{"compound": "amorphous Sc44Mg24Si20Al12 oxide", "method": "ML-DFT (r2SCAN)", "remark": "a learned potential made the glass", "formation energy per atom [eV atom⁻¹]": -3.27}
{"compound": "Li2VO3", "space_group": "C2/c", "method": "ML-r2SCAN+rVV10", "shear modulus G [GPa]": 86}
{"compound": "Ni14In7WTe14", "space_group": "P63/m", "system": "(0001) surface", "method": "ML-r2SCAN+rVV10", "electron work function [eV]": 4.41}
{"compound": "amorphous As76In18Ba6 oxide", "method": "ML-r2SCAN+rVV10", "remark": "a learned potential made the glass", "formation energy per atom [eV atom⁻¹]": -1.69}
{"compound": "U2In7Pt3Se21", "space_group": "Pmm2", "method": "ML-r2SCAN+rVV10", "formation energy per atom [eV atom⁻¹]": -0.71}
{"compound": "CaSnCu2Zn2", "space_group": "P-3m1", "method": "ML-DFT (r2SCAN)", "formation energy per atom [eV atom⁻¹]": -0.21}
{"compound": "Ga2N3Sc4", "space_group": "#164", "system": "(0001) surface", "method": "ML-DFT (r2SCAN)", "electron work function [eV]": 4.25}
{"compound": "amorphous N39Ge27Sc17Ta17 oxide", "method": "ML-r2SCAN with HSE06's shift", "remark": "a learned potential made the glass; this method failed a lab check", "estimated optical band gap (Tauc) [eV]": 4.50}
{"compound": "C3NSc5", "space_group": "#186", "system": "(21-30) surface, from the bulk band edges", "method": "ML-hybrid DFT (HSE06)", "ionization potential (IP) [eV]": 3.00}
{"compound": "chromium (Cr)", "space_group": "#229", "system": "dilute Ag solute", "method": "ML-DFT (r2SCAN)", "enthalpy of dissolution of the solute from its elemental form [eV]": 1.91}
{"compound": "Ge12S15Zn", "space_group": "#154", "method": "ML-DFT (r2SCAN)", "high-frequency dielectric constant ε∞ (r2SCAN)": 8.4}
{"compound": "O20Si5W3", "space_group": "#1", "method": "ML-r2SCAN+U", "remark": "without LO-TO splitting", "highest-frequency Γ mode without LO–TO splitting [cm⁻¹]": 1239}